Machine-learning estimates, not calculations

compound; space group; case; theory; migration barrier [eV]
SiC; P63mc; Cd–vacancy pair moving on the Si sublattice, 4H, doubly positive; estimated DFT (r2SCAN); 4.15
Au; Fm-3m; C–vacancy pair moving on the Au sublattice, fcc; surrogate DFT (r2SCAN); 0.43
HfO2; P21/c; B migration by the interstitial mechanism, monoclinic, charge -1; ML-hybrid DFT (HSE06); 1.89
ZrSiO4; I41/amd; As diffusing interstitially, zircon-type, singly positive; ML-estimated DFT (r2SCAN); 0.64
NiSi; Pnma; H diffusing interstitially, orthorhombic; ML-DFT (r2SCAN); 0.49
AlN; P63mc; B migration by the interstitial mechanism, wurtzite, charge +1; ML-predicted hybrid DFT (HSE06); 1.34
La2O3; P-3m1; Cl diffusing interstitially, hexagonal, singly positive; ML-estimated DFT (r2SCAN); 1.13
BAs; F-43m; Br diffusing interstitially, zinc-blende, singly negative; ML-DFT (r2SCAN); 1.55
TiC; Fm-3m; Ta migration by the vacancy mechanism, rock-salt, on Ti's site, paired with a vacancy of Ti; ML-estimated DFT (r2SCAN); 5.49
GeO2; P42/mnm; Pt diffusing interstitially, rutile, doubly positive; ML-predicted hybrid DFT (HSE06); 1.31
YF3; Pnma; Pd diffusing interstitially, orthorhombic, doubly positive; ML-predicted DFT (r2SCAN); 1.82
Si3N4; P63/m; Hf diffusing interstitially, β-phase, net charge +4; estimated DFT (r2SCAN); 0.8